{"formula": "Ti(Br) alloy at 500 K", "xc": "ML-r2SCAN meta-GGA", "free energy of grain boundary segregation [eV]": -0.55}
{"formula": "Au(Sb) alloy at 650 K", "xc": "ML-r2SCAN meta-GGA", "free energy of grain boundary segregation [eV]": -0.35}
{"formula": "Rh(Pd) alloy at 600 K", "xc": "ML-r2SCAN meta-GGA", "free energy of grain boundary segregation [eV]": -0.24}
{"formula": "Rh(Se) alloy at 550 K", "xc": "ML-r2SCAN meta-GGA", "free energy of grain boundary segregation [eV]": -1.12}
{"formula": "Rh(Cr) alloy at 600 K", "xc": "ML-r2SCAN meta-GGA", "free energy of grain boundary segregation [eV]": -0.11}
{"formula": "Al(N) alloy at 850 K", "xc": "ML-r2SCAN meta-GGA", "free energy of grain boundary segregation [eV]": -0.32}
{"formula": "Sr in hcp Co at 550 K", "xc": "ML-r2SCAN meta-GGA", "free energy of grain boundary segregation [eV]": -1.87}
{"formula": "Mo(O) alloy at 550 K", "xc": "ML-r2SCAN meta-GGA", "free energy of grain boundary segregation [eV]": -2.69}